Crystal, Symmetry, Functional, Formation energy from the elements [eV atom⁻¹]
Li4CdTeO6, C2, ML-DFT (r2SCAN), -1.80
Ti3NbZn2, P4/mmm, ML-DFT (r2SCAN), -0.14
Sr2Ga5Sn, Cmcm, ML-DFT (r2SCAN), -0.49
VNi5Cu2, I4/mmm, ML-DFT (r2SCAN), -0.07